a CsCl-type TbMg(110)/orthorhombic InGaN2(010) [wurtzite (10-10)] stack was studied in ML-r2SCAN+rVV10 with HSE06 band edges (remark: this method failed a lab check; 4f levels left out), where its Schottky barrier to the conduction band equals -0.11 eV. Within ML-r2SCAN+U, CuNi(SO4)2 (space group P-3) is found to have a predicted energy gap of 0.81 eV. Within ML-DFT (r2SCAN), La2HfO5 (space group Pnma) is found to have an average linear thermal expansion coefficient at 300 K of 6.6 10⁻⁶/K. NiOsF6 (space group R-3) (300 K) was studied in ML-r2SCAN+U, where its κ_L (isotopically pure) equals 7.2 W/m·K. Within ML-DFT (r2SCAN), an amorphous SiO2–HfO2 dielectric stack incorporating a layer of Ta–Tl–O with cation fractions of 50% Ta and 50% Tl (remark: a learned potential made the glass; this method failed a lab check; the HfO2 is largely crystalline) is found to have a ΔV_th of -0.667 V. Within ML-hybrid DFT (HSE06), Ge on the Al site in AgAlGeTe4 (space group I-4) (remark: further charges may be stable) is found to have an ε(1+/0) − E_v of 0.89 eV. SrCaAuBi (space group P4/nmm) was studied in ML-hybrid DFT (HSE06), where its optical dielectric constant equals 21.8. A vacancy on the Pr sublattice in Pr4Si3S12 (space group R3c) was studied in ML-hybrid DFT (HSE06) (remark: further charges may be stable; 4f levels left out), where its acceptor ionization energy (0/1-) equals 0.88 eV.